Estimates, from a fitted model

# ML-estimated band gap [eV]; ML-estimated atomic volume [Å³]; ML-estimated thermal conductivity [W/m·K]; ML-estimated fusion temperature [K]; ML-estimated thermal expansion coefficient [ppm/°C]
SrScCuSe<sub>3</sub> | 1.71 22.6 1.44 1500 15.2
Al0.91In0.09As0.75Sb0.25 | 1.74 24.6 9.5 1500 4.6
Ni0.97Mn0.03O (space group C2/c) | 3.65 9.14 20.1 2100 11.0
Zn2.5Cd0.5P2 | 1.16 18.69 2.28 1300 14.2
Tb<sub>2</sub>NiS<sub>4</sub> | 1.20 19.50 1.52 1700 13.5
Mg<sub>4</sub>STe<sub>3</sub> | 3.39 29.9 3.39 1500 5.1
Cs4Ba3SnI12 | 3.12 49.7 0.316 880 34.4
LiNiB<sub>14</sub> | 1.45 7.67 36.2 2000 7.6
CuIn1.5Al1.5As2Se2 | 1.32 23.8 2.89 1400 7.6
Na<sub>2</sub>Dy<sub>6</sub>Ti<sub>3</sub>O<sub>16</sub> | 3.84 12.57 1.92 2100 10.1
Ba3La2(PS4)4 | 3.57 25.3 0.96 1300 13.9
Tm<sub>0.95</sub>Dy<sub>0.05</sub>CoS<sub>3</sub> | 0.67 18.06 2.15 1500 12.1
RbPr2AgS4 | 2.12 26.3 1.25 1500 14.6
Zn<sub>5</sub>Sc<sub>3</sub>O<sub>9</sub>F | 4.08 11.92 5.0 2000 7.3
Tl<sub>9</sub>TbS<sub>6</sub> | 1.20 27.8 0.52 900 20.2
TiSb2O5 | 2.97 14.94 2.17 1200 12.1
Nd<sub>2</sub>CCl<sub>2</sub> (space group P-3m1, No. 164) | 0.50 24.2 2.83 1400 15.8
Nd<sub>2</sub>Pt<sub>2</sub>Se<sub>7</sub> | 0.87 22.9 1.98 1500 12.3
Sr<sub>2</sub>MnSi<sub>2</sub>Ag<sub>4</sub>Se<sub>10</sub> | 1.73 24.5 0.428 1100 14.0
PrSeCl | 2.32 24.9 1.40 1600 15.6
Ca<sub>2</sub>YbNbO<sub>6</sub> | 3.65 12.78 2.69 2500 9.0
C0.1B1.9S3 | 2.86 19.40 5.3 790 16.8
HoFe0.47Cr0.53O3 | 1.94 11.17 3.70 2200 9.1
Lu0.48Tm0.52VO4 (space group I41/amd) | 3.65 12.94 6.6 2000 4.7